ML-r2SCAN+rVV10 gives 1L SnS in contact with Ru(11-20) an unrelaxed work of adhesion of 4.32 J/m2. ML-r2SCAN+rVV10 gives monolayer PtS2 on Os(10-10) an unrelaxed work of adhesion of 2.99 J/m2. ML-r2SCAN+rVV10 predicts that 1L PbI2 in contact with Au(110) has an unrelaxed work of adhesion of 0.48 J/m2. ML-r2SCAN+rVV10 predicts that monolayer WSe2 on TaN(100) has an unrelaxed work of adhesion of 1.13 J/m2. ML-r2SCAN+rVV10 predicts that 1L GaSe in contact with ZrSiSe has an unrelaxed work of adhesion of 0.26 J/m2. ML-r2SCAN+rVV10 gives 1L GeSe in contact with Cu(110) an unrelaxed work of adhesion of 1.83 J/m2. ML-r2SCAN+rVV10 predicts that 1L ZrSe2 in contact with Tl(0001) has an unrelaxed work of adhesion of 0.62 J/m2. ML-r2SCAN+rVV10 predicts that monolayer α-In2Se3 (octahedral In down) on Td-WTe2 has an unrelaxed work of adhesion of 0.27 J/m2.